formula & space group & case & functional & remark & result \\
\hline
monoclinic Ag$_2$Sn$_3$Se$_6$ & C2/m, No. 12 & - & ML-r2SCAN & - & bulk modulus 51.4 GPa \\
BaPbCSO6 & P21/c & - & ML-r2SCAN & - & bulk modulus 47.7 GPa \\
non-crystalline Ta$_2$O$_5$–SiO$_2$–La$_2$O$_3$–HfO$_2$ (44.9 mol% Ta$_2$O$_5$, 37.8 mol% SiO$_2$, 12.6 mol% La$_2$O$_3$, 4.7 mol% HfO$_2$) & - & - & ML-r2SCAN+rVV10 & a learned potential made the glass & density 6.32 g/cm³ \\
BaVF6 & P-1 & - & ML-r2SCAN+U and HSE06 & - & electronic permittivity 2.53 \\
monoclinic ZnGe$_2$Sb$_2$ & C2/m, No. 12 & - & ML-r2SCAN+rVV10 & - & predicted band gap 0.00 eV \\
rhombohedral CrFe$_3$P$_8$O$_{27}$ & R3c, No. 161 & - & ML-r2SCAN & without LO-TO splitting & top optical phonon 1274 cm-1 \\
triclinic Tl$_2$Ca$_{11}$Si$_{17}$O$_{48}$ & P1, No. 1 & - & ML-HSE06 & - & predicted band gap 4.20 eV \\
tetragonal GaNbWO$_6$ & P4$_2$nm, No. 102 & - & ML-r2SCAN & - & electronic permittivity by r2SCAN 7.03 \\
orthorhombic MgCaAl$_4$O$_8$ & Imm2, No. 44 & - & ML-r2SCAN & - & static permittivity 9.1 \\
non-crystalline ZrO$_2$–TiO$_2$–MgO (60 mol% ZrO$_2$, 23 mol% TiO$_2$, 17 mol% MgO) & - & - & ML-r2SCAN+rVV10 & a learned potential made the glass & density 4.86 g/cm³ \\
trigonal Rb$_2$Al$_2$P$_4$OsPt & P31m, No. 157 & - & an ML model of an optimally tuned hybrid with spin-orbit coupling & - & predicted band gap 0.89 eV \\
non-crystalline B$_2$O$_3$–Na$_2$O (66 mol% B$_2$O$_3$, 34 mol% Na$_2$O) & - & - & ML-r2SCAN+rVV10 & a learned potential made the glass & formation energy -2.47 eV/atom \\
tetragonal RbTcSe$_4$ & I4$_1$/amd, No. 141 & - & ML-r2SCAN & - & predicted band gap 1.01 eV \\
lead (111)/sodium tantalate (120) interface & - & - & ML-r2SCAN+rVV10 with HSE06 band edges & - & electron barrier -0.06 eV \\
trigonal K$_3$FeAs$_2$O$_6$ & P$\bar{3}$m1, No. 164 & (01$\bar{1}$1) slab & ML-r2SCAN+U & - & surface energy 0.39 J/m2 \\
GdSeCl & Pmmn & - & ML-r2SCAN+rVV10 & - & mean electron mass 4.3 m_e \\
Mg2HfO4 & Pmna & neutral O vacancy, O-rich & ML-HSE06 & - & defect formation energy 6.86 eV \\
BiZr31O64 & Cm & Zr migration by the vacancy mechanism, charge: 1, path: the easiest & ML-HSE06 on a learned potential's paths & - & migration barrier 2.74 eV \\
junction between indium arsenide and CdS$_{1-x}$Te$_x$ (x = 0.25), pseudomorphic on GaAs(001) & - & - & ML-HSE06 with spin–orbit coupling & this method failed a lab check & hole barrier from the first layer into the second 0.79 eV \\
orthorhombic MgZnGe & Pnma, No. 62 & - & ML-r2SCAN & - & plasma frequency 3.07 eV \\
orthorhombic CsPrMnS$_3$ & Cmcm, No. 63 & (010) slab & ML-r2SCAN+rVV10 & 4f levels left out & ionization energy 2.99 eV \\
tetragonal K$_3$LaAs$_2$ & I$\bar{4}$2d, No. 122 & - & ML-HSEsol & - & predicted band gap 1.66 eV \\
orthorhombic TaZr & Pmma, No. 51 & (100) slab & ML-r2SCAN & - & work function 4.23 eV \\
junction between Si$_{1-x}$Ge$_x$ (x = 0.1875) and Si$_{0.625}$Ge$_{0.25}$Sn$_{0.125}$, pseudomorphic on Ge(110) & - & - & ML-HSE06 with spin–orbit coupling & this method failed a lab check & electron barrier from the first layer into the second 0.15 eV \\